Values estimated by a neural network for materials that may not exist (not calculations)

- Sb [#166], Cd in dilute solid solution: ML-r²SCAN+rVV10 solution energy relative to the elemental solute 0.38 eV